Estimates, from a fitted model

For each compound: ML-estimated elastic constant C11 [gigapascals]; ML-estimated Debye temperature Θ_D [K]
Pt0.4Rh0.6 = 410 381
NbZrKO5 = 179 429
Cr2NaRb3SiO10 = 61 294
FeBa3Sb2O9 = 180 357